{"compound": "Ni3Se2(10-11) on top of InSb(110)", "method": "ML-r2SCAN+rVV10", "remark": "this method failed a lab check", "work of separation per unit area [J/m²]": 0.70}
{"compound": "ZrTe2(0001) on top of K3As(0001)", "method": "ML-r2SCAN+rVV10", "remark": "this method failed a lab check", "work of separation per unit area [J/m²]": 0.58}
{"compound": "Fm-3m Li2S(110) on R-3m CaCN2(01-12)", "method": "ML-r2SCAN+rVV10", "remark": "this method failed a lab check", "work of separation per unit area [J/m²]": 0.73}
{"compound": "KBr(110) on top of Zn2PN3(100)", "method": "ML-r2SCAN+rVV10", "remark": "this method failed a lab check", "work of separation per unit area [J/m²]": 0.42}